Calculated results with some random noise added

1. α-Al2O3, nearest-neighbor pair of Y at an Al site and C in place of one O atom: approximate HSE06 (remark: C_O–Y_Al(-2) has rearranged away from the named sites) binding energy of the -2 complex 0.43 eV